Machine-learning estimates, not calculations

ML-predicted r2SCAN+rVV10 run on body-centered cubic Na (111)/cubic Mo3Si (111) finished: work of separation = 1.4 J/m^2
ML-predicted r2SCAN+rVV10 run on Pmmn RuB2(110) on Fm-3m SnTe(110) (remark: this method failed a lab check: work of separation) finished: work of separation = 1.2 J/m^2
ML-predicted r2SCAN+rVV10 run on zircon-type NbBO4 (110)/TiO2 (101) (I4_1/amd) finished: work of separation = 0.6 J/m^2
ML-predicted r2SCAN+rVV10 run on cubic Ti2C (110)/tetragonal Hf3Si2 (110) finished: work of separation = 4.4 J/m^2
ML-predicted r2SCAN+rVV10 run on Co2Si-type Ni2Ge (001)/cubic RuGe (100) (remark: this method failed a lab check: work of separation) finished: work of separation = 3.4 J/m^2
ML-predicted r2SCAN+rVV10 run on Pmn21 Cu2HgSiS4(110) on Pna21 ZnSiN2(100) finished: work of separation = 1 J/m^2
ML-predicted r2SCAN+rVV10 run on TiN (001)/MgGa2O4 (001) interface (remark: this method failed a lab check: a work of adhesion's change between two substrates) finished: work of separation = 2.1 J/m^2
ML-predicted r2SCAN+rVV10 run on orthorhombic BaMgF4 (010)/rhombohedral LaSb5O12 (10-14) finished: work of separation = 0.5 J/m^2
ML-predicted r2SCAN+rVV10 run on Tl (0001)/C-terminated Ti3AlC (111) interface (remark: this method has passed no lab check, and failed one on pairs that react) finished: work of separation = 1.7 J/m^2
ML-predicted r2SCAN+rVV10 run on Pt(001) on Ca-ended CaTiO3(010) (orthorhombic perovskite structure) (remark: this method failed a lab check: a work of adhesion's change between two substrates) finished: work of separation = 1.3 J/m^2
ML-predicted r2SCAN+rVV10 run on body-centered cubic Na (110)/pyrochlore Gd2Ti2O7 (110) (remark: this method failed a lab check: work of separation) finished: work of separation = 0.9 J/m^2
ML-predicted r2SCAN+rVV10 run on Cmcm DyCl3(010) on I-42d ZnSnAs2(110) finished: work of separation = 0.3 J/m^2